Surrogate-model predictions

- P6/mmm YSi2(10-11) on P63/m LaBr3(10-10): ML-predicted r²SCAN+rVV10 (remark: this method failed a lab check: work of separation) work of separation 0.34 J/m²
- ThN(111) on an YGa<sub>2</sub>(0001) substrate: ML-predicted r²SCAN+rVV10 work of separation 2.93 J/m²
- P63mc InN(11-20) on Pm-3m BaZrO3(100): ML-predicted r²SCAN+rVV10 work of separation 2.17 J/m²
- Hf<sub>3</sub>Te<sub>2</sub>(001) on a TiAl<sub>3</sub>(001) substrate: ML-predicted r²SCAN+rVV10 work of separation 1.62 J/m²
- I4/mmm Gd2BiO2(001) on I4mm Pb2ZrTiO6(100) [perovskite (110)]: ML-predicted r²SCAN+rVV10 (remark: this method failed a lab check: work of separation) work of separation 2.16 J/m²
- NiSb(0001) on a HoRh(100) substrate: ML-predicted r²SCAN+rVV10 work of separation 3.84 J/m²
- Cd(10-10) on a Nb<sub>2</sub>Se(001) substrate: ML-predicted r²SCAN+rVV10 work of separation 0.96 J/m²
- Ti<sub>5</sub>Te<sub>4</sub>(110) on an ErMg(110) substrate: ML-predicted r²SCAN+rVV10 work of separation 1.54 J/m²
- Im-3m W(100) on Pnma ThS2(100): ML-predicted r²SCAN+rVV10 (remark: this method failed a lab check: work of separation) work of separation 2.37 J/m²
- Cmc21 HfGeTe4(010) on F-43m ZnS(110): ML-predicted r²SCAN+rVV10 work of separation 0.33 J/m²
- Os(0001) on Ta<sub>2</sub>Si(112) (CuAl2 structure): ML-predicted r²SCAN+rVV10 (remark: this method has passed no lab check, and failed one on pairs that react) work of separation 5.13 J/m²
- CuPN<sub>2</sub>(101) on a FeF<sub>2</sub>(001) substrate: ML-predicted r²SCAN+rVV10 work of separation 1.23 J/m²